Estimates for ideal, clean interfaces

Formula & Theory & Work of separation [J/m²] \\
\hline
Pm$\bar{3}$m RuAl(111)/C2/m TaSb$_2$(10$\bar{1}$) stack & surrogate r2SCAN+rVV10 & 3.43 \\